Machine-learning estimates for known or invented materials.

## amorphous Al17.5Si11.2Ti5.6Ba3O62.8
ML-r2SCAN with HSE06's shift results
remark: a learned potential made the glass; this method failed a lab check
estimated Tauc band gap: 4.58 eV

## TeIr2P3 (P2_1/c, monoclinic), S_P, growth conditions most conducive to defect formation
ML-r2SCAN with HSE06 band edges results
remark: further charges may be stable
energy of defect formation with the Fermi level at the gap centre: 0.61 eV

## monolayer HfSe2 on Tl(10-10)
ML-r2SCAN+rVV10 with HSE06 band edges results
remark: this method failed a lab check
n-type Schottky barrier height: 0.18 eV

## GaAs1−xPx (x = 0.5625)/In0.375Al0.625As0.875Sb0.125 heterojunction, strained to InP (001)
ML-HSE06 + SOC results
remark: this method failed a lab check
electron barrier from GaAs0.4375P0.5625 into In0.375Al0.625As0.875Sb0.125: 0.23 eV

## MoN(10−11) (δ-MoN type)/Ga(010) interface
ML-r2SCAN+rVV10 results
remark: this method failed a lab check
work of separation W_sep: 2.54 J/m2

## tetragonal ZrAl3(001) contact to cubic NaCl(100)
ML-r2SCAN+rVV10 with HSE06 band edges results
remark: this method failed a lab check
n-type Schottky barrier height: 1.96 eV

## AgGaGeS4 (I-4, tetragonal), N_S
ML-HSE results
remark: further charges may be stable
E(1-/0) - E_VBM: 0.98 eV

## LaNb2SbS4O3 (P-1)
ML-r²SCAN results
elastic shear modulus: 30.1 GPa

## HfSiO4/SnSc interface
ML-r²SCAN results
remark: a learned potential made the glass; this method failed a lab check
gate electrode EWF: 3.76 eV

## KTaxNb1−xO3 (x = 0.25)/Ba0.5Sr0.5Zr0.75Sn0.25O3 heterojunction, strained to PrScO3 (001)
an ML model of a dielectric-dependent hybrid + SOC results
remark: this method failed a lab check
hole barrier from KTa0.25Nb0.75O3 into Ba0.5Sr0.5Zr0.75Sn0.25O3: 0.57 eV

## SnGe2Te4 (R-3m), (01-12) surface
ML-RPBE results
ΔE_O (RPBE): 1.24 eV

## Ba2NbTe4 (I4/mmm, tetragonal), neutral v_Te, tellurium-rich environment
ML-r²SCAN results
formation energy E_f: 1.92 eV

## (10-10)-oriented VTc2C2 surface (P6_3/mmc, hexagonal)
ML-r²SCAN results
specific surface energy: 2.98 J/m2

## amorphous Ge47Al38Y15 oxide
an ML model of a learned potential results
dens.: 3.67 g cm⁻³

## LuScO2I2 (Pmm2, orthorhombic)
ML-r2SCAN+rVV10 results
m_e*: 2.24 m0

## amorphous Zr32Fe32Sr24Al12 oxide
ML-r²SCAN results
remark: a learned potential made the glass
ε_s: 15.5